Machine-learning estimates, not calculations

{"compound": "3C-SiC", "system": "0 state of F_Si–V_Si pair", "method": "estimated r2SCAN", "kinetic barrier to long-range diffusion [eV]": 6.25}
{"compound": "C", "space_group": "Fd-3m", "system": "Co migration by the vacancy mechanism, diamond-cubic, on C's site, paired with a vacancy of C, charge +2", "method": "surrogate r2SCAN", "migration barrier [eV]": 7.26}
{"compound": "AlN", "space_group": "P63mc", "system": "-3 state of vacancy-mediated Lu_Al (V_Al partner), wurtzite", "method": "ML-predicted HSE06", "migration enthalpy [eV]": 2.85}
{"compound": "ZrO2", "space_group": "P42/nmc", "system": "+2 state of interstitial Pt, tetragonal", "method": "surrogate HSE06", "diffusion barrier [eV]": 2.27}